Values estimated by a neural network for known or invented materials (not calculations):

At the ML-r2SCAN+D3 level, melt-quenched amorphous Si₂₆Sb₈Te₇Se₅₉ (remark: a learned potential made the glass) shows an E_form of -0.3 eV/atom. At the ML-DFT (r2SCAN) level, melt-quenched amorphous (SiO₂)₀.₇₇₇(Al₂O₃)₀.₁₄₃(TiO₂)₀.₀₈ (remark: a learned potential made the glass) shows an E_form of -3.0 eV/atom. According to ML-r2SCAN+D3, amorphous Te29Ge39Se21S11 (remark: a learned potential made the glass) has an E_form of -0.1 eV/atom. According to ML-DFT (r2SCAN), melt-quenched amorphous (SiO₂)₀.₅₅₁(Al₂O₃)₀.₂₄₆(La₂O₃)₀.₂₀₃ (remark: a learned potential made the glass) has an E_form of -3.2 eV/atom. At the ML-r2SCAN+D3 level, amorphous Ga21Si9Te40Se30 (remark: a learned potential made the glass) shows an E_form of -0.3 eV/atom. At the ML-DFT (r2SCAN) level, melt-quenched amorphous (MgO)₀.₄₁₇(GeO₂)₀.₃₉₃(Y₂O₃)₀.₁₉ (remark: a learned potential made the glass) shows an E_form of -2.9 eV/atom. According to ML-DFT (r2SCAN), melt-quenched amorphous Si₀.₆₂Sr₀.₃₂La₀.₀₆O₁.₀₄₂N₀.₄₀₅ (remark: a learned potential made the glass) has an E_form of -2.6 eV/atom. According to ML-r2SCAN+D3, melt-quenched amorphous Al₁₇As₂₃Se₆₀ (remark: a learned potential made the glass) has an E_form of -0.3 eV/atom. According to ML-DFT (r2SCAN), amorphous Si72La28 oxide (remark: a learned potential made the glass) has an E_form of -3.1 eV/atom. At the ML-DFT (r2SCAN) level, melt-quenched amorphous Si₀.₅₂Y₀.₂₉Al₀.₁₅Ti₀.₀₄O₀.₉₆₅N₀.₅₄₃ (remark: a learned potential made the glass) shows an E_form of -2.5 eV/atom. According to ML-DFT (r2SCAN), melt-quenched amorphous (La₂O₃)₀.₄₃₉(SiO₂)₀.₄₈₅(Al₂O₃)₀.₀₇₆ (remark: a learned potential made the glass) has an E_form of -3.5 eV/atom. According to ML-DFT (r2SCAN), amorphous As60La27Sc13 oxide (remark: a learned potential made the glass) has an E_form of -2.6 eV/atom. At the ML-DFT (r2SCAN) level, melt-quenched amorphous (SiO₂)₀.₇₀₁(La₂O₃)₀.₂₂₇(Sc₂O₃)₀.₀₇₁ (remark: a learned potential made the glass) shows an E_form of -3.3 eV/atom. According to ML-r2SCAN+D3, melt-quenched amorphous Si₂₁As₂₄Sb₁₅Te₃₃Se₇ (remark: a learned potential made the glass) has an E_form of 0.0 eV/atom. At the ML-DFT (r2SCAN) level, melt-quenched amorphous Si₀.₉₃Al₀.₀₇O₁.₅₇₉N₀.₂₅₇ (remark: a learned potential made the glass) shows an E_form of -2.6 eV/atom. According to ML-DFT (r2SCAN), amorphous La54Al36Si10 oxide (remark: a learned potential made the glass) has an E_form of -3.4 eV/atom.